# A fitted model's guesses for known or invented materials (not simulated directly)

Crystal  Space group  System  Functional  WF [eV]
CNbSnTi  P6₃mc  (0001)-oriented surface  ML-r²SCAN  4.79